ML estimates for known or invented materials (not first-principles results):

| crystal | theory | interface energy [J/m²] |
|---|---|---|
| BeCu/InAlAs₂(110) interface | ML-DFT (r2SCAN) | 1.28 |